| Compound | Functional | Remark | n-type SBH [eV] |
|---|---|---|---|
| cubic Ca(100) on a tetragonal ZnSnAs2(110) substrate | ML-r2SCAN+rVV10 with HSE06 band edges | this method failed a lab check | 0.0 |
| Fd-3m ZrMo2(110) on R-3 ZnSnF6(01-12) | ML-r2SCAN+rVV10 with HSE06 band edges | this method failed a lab check | 0.2 |
| orthorhombic V6Si5(110) on a tetragonal InGaP2(100) [zincblende (110)] substrate, coincidence cell 2 | ML-r2SCAN+rVV10 with HSE06 band edges | this method failed a lab check | 0.7 |
| R-3m Bi(0001) on F-43m ScAuSn(110) | ML-r2SCAN+rVV10 with HSE06 band edges | this method failed a lab check | 0.2 |
| cubic Ca(100) on a rhombohedral NaBiO3(0001) substrate | ML-r2SCAN+rVV10 with HSE06 band edges | this method failed a lab check | -0.7 |
| P63/mmc Mg(10-11) on R-3c Ga2O3(01-12) | ML-r2SCAN+rVV10 with HSE06 band edges | this method failed a lab check | 0.4 |
| I41/amd Mo2N(001) on R-3m Ba2PCl(10-14) | ML-r2SCAN+rVV10 with HSE06 band edges | this method failed a lab check | 0.2 |
| rutile IrO2(101) on a tetragonal GeO2(110) substrate | ML-r2SCAN+rVV10 with HSE06 band edges | this method failed a lab check | 0.8 |
| Pm-3m TaIr3(111) on I4/mmm SrO2(001) | ML-r2SCAN+rVV10 with HSE06 band edges | this method failed a lab check | 3.5 |
| Fm-3m TiN(100) on C2/c Y2MoO6(100) | ML-r2SCAN+rVV10 with HSE06 band edges | this method failed a lab check | 0.5 |
| α2-Ti3Al(20-21) on an orthorhombic SnS(100) substrate | ML-r2SCAN+rVV10 with HSE06 band edges | this method failed a lab check | 0.3 |
| fcc Rh(111) on a tetragonal CdSnP2(100) substrate | ML-r2SCAN+rVV10 with HSE06 band edges | this method failed a lab check | 0.5 |
| AlB2-type YSi2(11-20) on a cubic In2O3(110) substrate | ML-r2SCAN+rVV10 with HSE06 band edges | this method failed a lab check | -0.4 |
| cubic HfN(100) on a monoclinic Lu2SiO5(20-1) substrate | ML-r2SCAN+rVV10 with HSE06 band edges | this method failed a lab check | 1.3 |
| orthorhombic Cr3C2(101) on a monoclinic HfO2(10-1) substrate | ML-r2SCAN+rVV10 with HSE06 band edges | this method failed a lab check | 1.8 |
| Pm-3m Ba3SnO(110) on I-42m Cu2ZnGeS4(110) | ML-r2SCAN+rVV10 with HSE06 band edges | this method failed a lab check | 0.5 |
| tetragonal FePt(001) on a monoclinic LaTaO4(100) substrate, coincidence cell 2 | ML-r2SCAN+rVV10 with HSE06 band edges | this method failed a lab check | 0.5 |
| cubic ScPt(111) on a rhombohedral SbI3(0001) substrate | ML-r2SCAN+rVV10 with HSE06 band edges | this method failed a lab check | 0.4 |
| monoclinic Pd7Se2(100) on a β-BaB2O4(11-20) substrate | ML-r2SCAN+rVV10 with HSE06 band edges | this method failed a lab check | 3.4 |
| Cmcm YGe(111) on P-3m1 SrMg2Bi2(0001) | ML-r2SCAN+rVV10 with HSE06 band edges | this method failed a lab check | 0.6 |
| β-W(100) on a cubic Cu3NbS4(100) substrate | ML-r2SCAN+rVV10 with HSE06 band edges | this method failed a lab check | 1.0 |
| tetragonal FePd(100) on an orthorhombic GeSe(100) substrate | ML-r2SCAN+rVV10 with HSE06 band edges | this method failed a lab check | 0.4 |
| fluorite-type NiSi2(111) on a monoclinic HfS3(001) substrate | ML-r2SCAN+rVV10 with HSE06 band edges | this method failed a lab check | 0.2 |
| bcc V(111) on an InSe(0001) (P63/mmc) substrate | ML-r2SCAN+rVV10 with HSE06 band edges | this method failed a lab check | 0.7 |
| cubic YSe(100) on an orthorhombic RuSb2(101) substrate | ML-r2SCAN+rVV10 with HSE06 band edges | this method failed a lab check | 0.4 |
| hexagonal NbSe2(0001) on an orthorhombic K2PtS2(011) substrate | ML-r2SCAN+rVV10 with HSE06 band edges | this method failed a lab check | 1.9 |
| tetragonal NbAs(103) on a trigonal GeO2(10-10) substrate, coincidence cell 3 | ML-r2SCAN+rVV10 with HSE06 band edges | this method failed a lab check | 1.4 |
| hexagonal WC(10-10) on a hexagonal K3As(0001) substrate | ML-r2SCAN+rVV10 with HSE06 band edges | this method failed a lab check | 0.3 |
| rhombohedral Sb(0001) on a wolframite-type NiWO4(120) substrate | ML-r2SCAN+rVV10 with HSE06 band edges | this method failed a lab check | 0.9 |
| tetragonal Y2BiO2(101) on a rhombohedral CdCl2(0001) substrate | ML-r2SCAN+rVV10 with HSE06 band edges | this method failed a lab check | 0.1 |
| face-centered cubic Ag(111) on an orthorhombic AgCu2PS4(010) substrate | ML-r2SCAN+rVV10 with HSE06 band edges | this method failed a lab check | 1.2 |
| cubic NbC(100) on a monoclinic Ga2O3(100) substrate | ML-r2SCAN+rVV10 with HSE06 band edges | this method failed a lab check | 0.1 |